Approximate values from a learned model for known or invented materials:

ML-DD-r2SCANH with spin-orbit coupling predicts that BaIn2Sb4 (P21/c) has a DD-r2SCANH minimum direct gap minus fundamental gap of 0.094 eV.
ML-DD-r2SCANH with spin-orbit coupling gives Ag₂YInS₄ (Pmn2₁) a DD-r2SCANH minimum direct gap minus fundamental gap of 0.004 eV.
ML-DD-r2SCANH with spin-orbit coupling gives Sr2La3Ti3NbO15 (P3c1) a DD-r2SCANH minimum direct gap minus fundamental gap of 0.016 eV.
ML-DD-r2SCANH gives ScBr₃ (P31c) a DD-r2SCANH minimum direct gap minus fundamental gap of 0.083 eV.
ML-DD-r2SCANH with spin-orbit coupling gives Cd₃ScAsSe₂S (P2) a DD-r2SCANH minimum direct gap minus fundamental gap of 0.015 eV.
ML-DD-r2SCANH with spin-orbit coupling predicts that KTlH₄ (I4/m) has a DD-r2SCANH minimum direct gap minus fundamental gap of 0.124 eV.
ML-DD-r2SCANH gives Y3Bi3Pd2Pt (F-43m) a DD-r2SCANH minimum direct gap minus fundamental gap of 0.065 eV.
ML-DD-r2SCANH with spin-orbit coupling gives La₂ZrO₅ (Cmcm) a DD-r2SCANH minimum direct gap minus fundamental gap of 0.094 eV.
ML-DD-r2SCANH with spin-orbit coupling predicts that K₂Ta₃F₉ (C2/m) has a DD-r2SCANH minimum direct gap minus fundamental gap of 0.006 eV.
ML-DD-r2SCANH with spin-orbit coupling predicts that SrCS₂ (R3̄m) has a DD-r2SCANH minimum direct gap minus fundamental gap of 0.293 eV.
ML-DD-r2SCANH with spin-orbit coupling gives NbO(AsO4) (Cmc21) a DD-r2SCANH minimum direct gap minus fundamental gap of 0.039 eV.
ML-DD-r2SCANH with spin-orbit coupling predicts that ordered Cs₂Te₀.₂₅Se₀.₇₅ (Pm) has a DD-r2SCANH minimum direct gap minus fundamental gap of 0.028 eV.